ML estimates for real and hypothetical materials.

ML-HSE06 run on I1 Mg1 Ni1 O6 in P312, No. 149 finished: clamped-ion dielectric permittivity ε(∞) = 4.49
ML-r2SCAN run on amorphous ZrO2/largely disordered CuSr interface (remark: a learned potential made the glass; this method failed a lab check) finished: effective metal work function = 3.52 eV
ML-r2SCAN run on KAlSi4Te10 in I-4 finished: hole effective mass m_p* = 2.68 m_0
ML-r2SCAN run on Cu2 Mn1 Pd6 in C2, No. 5 finished: G-modulus = 52 GPa
ML-r2SCAN+rVV10 run on a-Si–Al–O–N (21.9 at.% Si, 16.5 at.% Al, 47.4 at.% O and 14.2 at.% N) (remark: a learned potential made the glass) finished: elastic modulus (E) = 133 GPa
ML-r2SCAN+rVV10 run on Sb2Te(0001) on top of CuInSe2(110), coincidence cell 2 (remark: this method failed a lab check) finished: work of separation per unit area = 0.35 J m⁻²
ML-r2SCAN run on Ir1 Ni4 Ru1 in Cmmm, No. 65 finished: room-temperature resistivity = 14.9 μΩ·cm
ML-r2SCAN run on (10-10)-oriented B1 Si2 Ta3 Zr3 surface in P-62m, No. 189 finished: specific surface energy = 2.48 J m⁻²
ML-r2SCAN+rVV10 run on C1 S2 in Cmce, No. 64 finished: CBM effective mass = 1.50 m_0
ML-r2SCAN+rVV10 with HSE06 band edges run on SnO in Pnma, Sn on O's site (remark: further charges may be stable) finished: transition level ε(0/−1) measured from the VBM = 0.95 eV
ML-r2SCAN run on Al3 Co1 Sc3 in C2/m, No. 12 finished: enthalpy of formation = -0.40 eV per atom
ML-HSE06 run on (10-1)-oriented Cu1 Nb3 O8 surface in P21/c, No. 14, from the bulk band edges finished: ionization energy = 6.54 eV